Surrogate-model predictions

| Compound | Functional | Remark | Work of separation [J/m²] |
|---|---|---|---|
| MgSiN2(100)/Zr(0001) interface | ML-estimated r²SCAN+rVV10 | this method failed its lab check | 2.75 |
| Ru(10-11) (P63/mmc)/CsS(010) (Immm) | ML-estimated r²SCAN+rVV10 | this method failed a lab check: work of separation | 1.57 |
| I41/amd MoB(001) on R3m Ga3PO7(11-20) | ML-estimated r²SCAN+rVV10 | this method failed a lab check: work of separation | 2.23 |
| Mo3Al2C(100) (P4132)/Hf3AlN(021) (Cmcm) | ML-estimated r²SCAN+rVV10 | - | 4.53 |
| Mo2B(101)/Os(0001) interface | ML-estimated r²SCAN+rVV10 | this method has passed no lab check, and failed one on pairs that react | 5.39 |
| Li(110) (Im-3m)/Ca2AsI(10-11) (R-3m) | ML-estimated r²SCAN+rVV10 | this method failed a lab check: work of separation | 0.62 |
| Pm-3m RuAl(110) on Fm-3m Co2FeAl(110) | ML-estimated r²SCAN+rVV10 | - | 4.17 |
| Co(10-11) (P63/mmc)/ZnF2(110) (P42/mnm) | ML-estimated r²SCAN+rVV10 | this method failed a lab check: work of separation | 0.83 |
| ZrSi(010) (Cmcm)/TiSi2(010) (Cmcm) | ML-estimated r²SCAN+rVV10 | - | 2.97 |
| TiB(210) (Pnma)/RbNdSe2(10-14) (R-3m) | ML-estimated r²SCAN+rVV10 | this method failed a lab check: work of separation | 1.24 |
| TaN(11-20) (P-62m)/Nb2AlC(0001) (P63/mmc) | ML-estimated r²SCAN+rVV10 | - | 4.73 |
| W5Si3(100) (I4/mcm)/BaCl2(100) (Pnma) | ML-estimated r²SCAN+rVV10 | this method failed a lab check: work of separation | 0.78 |